Surrogate-model predictions

SiC (P63mc), S_Si bound to a nearest-neighbour Si vacancy in charge state 0, 4H | surrogate HSE06 | migration barrier: 5.53 eV